Estimated by a model fitted to DFT

β-gallium oxide (C2/m), substitutional Ti impurity at the Ga site next to a vanadium interstitial; ML-predicted HSE06 (remark: shallow levels aren't counted); trap level Et − Ev (2+/+) 3.2 eV
polar orthorhombic hafnium oxide (Pca21), substitutional P impurity at the O site next to a substitutional Sn impurity at the Hf site; ML-estimated HSE06 (remark: shallow levels aren't counted); trap level Et − Ev (-/3-) 4.97 eV
zinc-blende ZnS (F-43m), Na on Zn's site next to Te on S's site; ML-estimated HSE06 (remark: shallow levels aren't counted); trap level Et − Ev (3+/2+) 0.06 eV
Si (silicon), Co interstitial next to a Na interstitial; ML-estimated HSE06 (remark: shallow levels aren't counted); trap level Et − Ev (+/0) 1.02 eV
α-alumina, substitutional Ge impurity at the Al site next to a Ni interstitial; ML-predicted HSE06 (remark: shallow levels aren't counted); trap level Et − Ev (4+/3+) 0.21 eV
bixbyite In2O3 (Ia-3), Hf on In's site next to La on In's site; ML-predicted HSE06 (remark: shallow levels aren't counted); trap level Et − Ev (2+/+) 0.12 eV
InGaZnO4 (IGZO) (P2/m), substitutional Al impurity at the In site next to a substitutional As impurity at the Ga site, ordered alloy structure; ML-estimated HSE06 (remark: shallow levels aren't counted); trap level Et − Ev (2+/0) 2.7 eV
monoclinic ZrO2 (P21/c), Si on Zr's site next to W on Zr's site; surrogate HSE06 (remark: shallow levels aren't counted); trap level Et − Ev (-/2-) 4.81 eV